However they are worded, all statements below give machine-learned estimates of the named method's results, not calculations or measurements. Some random noise has been added.

For the Ag(111)/SrO-terminated SrTiO₃(001) stack with Zr at a coverage of 0.92 ML between the layers (remark: not checked against measurements), we find the estimated r2SCAN work of separation to be 1.9 J m⁻².
Our estimated r2SCAN estimate of the work of separation for the Sn(100)-on-Pd₂Si(11-21) interface carrying N at an areal density of 11.3 nm^-2 (remark: not checked against measurements) is 0.59 J m⁻².
This section concerns the In(101)/NaF(001) junction incorporating O at an areal density of 11.3 nm^-2 (remark: not checked against measurements), whose work of separation (relaxed separated slabs minus the joined interface, per unit area, with the impurity on its preferred side) in estimated r2SCAN is 0.1 J m⁻².
Density functional theory with estimated r2SCAN puts the relaxed separation energy per unit area for an interface holding Zr at 0.38 monolayer coverage between Pt(111) and SrMoO₄(001) (remark: not checked against measurements) at 0.9 J m⁻².
As for the Au(111)/ReO₃(110) interface with 1.0e15 atoms/cm² of H (remark: not checked against measurements), the impurity-modified work of separation with estimated r2SCAN comes out at about 0.1 J m⁻².
For an interface holding F at 7.9 atoms per nm² between Pt(001) and Si₂N₂O(110) (remark: not checked against measurements), estimated r2SCAN gives the relaxed work of separation (impurity left on the energetically preferred surface) as about 0.2 J m⁻².
With the estimated r2SCAN+rVV10 functional, the work of separation (relaxed separated slabs minus the joined interface, per unit area, with the impurity on its preferred side) for the Zn(0001)-on-B-terminated W₂B(001) interface carrying O at an areal density of 3.2 nm^-2 (remark: this method has passed no lab check, and failed one on pairs that react) works out to about 1.49 J m⁻².
Within the estimated r2SCAN approximation, the work of separation after relaxation for the Na(110)/TaN-terminated ε-TaN-type TaN(0001) interface after the addition of N at a dose of 1.4e15 cm^-2 (remark: not checked against measurements) takes the value 0.1 J m⁻².
Evaluating the interfacial work of separation (both surfaces relaxed, impurity retained by the one that binds it more strongly) for an overlayer of Os(0001) on CaF₂(111) with Mg at a dose of 6.7e14 cm^-2 at the buried interface (remark: not checked against measurements) with estimated r2SCAN gives 0.9 J m⁻².
Method: estimated r2SCAN; property: relaxed work of separation; structure: Cu(111) bonded to RuO₂(110) with an amount of N equivalent to 0.60 ML in between (remark: not checked against measurements); value: about 0.1 J m⁻².
For the relaxed work of separation (cost per unit area of detaching the film, with the impurity on the more favourable face) for the TiN(001)-on-NiGe(111) interface carrying 6.1 B atoms per square nanometre (remark: this method has passed no lab check, and failed one on pairs that react), the estimated r2SCAN+rVV10 value is 1.81 J m⁻².
In estimated r2SCAN, the relaxed adhesion energy (work per area to split the interface, minimized over which surface keeps the impurity) associated with the Sn(100)/rock salt-type TaN(001) interface after the addition of 8.3 atoms of Cr per square nanometre (remark: not checked against measurements) is 3.35 J m⁻².
For an interface holding S at a coverage of 1/2 ML between Mo(110) and rutile-type SiO₂(100) (remark: not checked against measurements), we find the estimated r2SCAN work of adhesion (energy per area to part the interface into relaxed surfaces, leaving the impurity where the energy is lower) to be 0.1 J m⁻².
Using estimated r2SCAN, we find that the relaxed work of separation (impurity left on the energetically preferred surface) for an interface holding 11.8 P atoms per square nanometre between Cu(111) and Hf-terminated HfB₂(0001) (remark: not checked against measurements) is 1.7 J m⁻².
Estimated work of separation (relaxed, with the impurity staying on whichever surface gives the lower energy) for the Au(001)/NaCl(001) interface after the addition of C at 0.78 monolayer coverage (remark: this method failed a lab check: a work of adhesion's change between two substrates) (estimated r2SCAN+rVV10): 0.35 J m⁻².
We consider Ta(110) bonded to LiYF₄(101) with 10.9 B atoms per square nanometre in between (remark: not checked against measurements), for which the estimated r2SCAN interfacial work of separation is 0.8 J m⁻².
The estimated r2SCAN+rVV10 result for the work of separation after relaxation of a layer of Al(111) on a substrate of Hf-terminated HfB₂(0001) with Cl at a dose of 6.7e14 cm^-2 sandwiched between them (remark: this method has passed no lab check, and failed one on pairs that react) is 0.8 J m⁻².
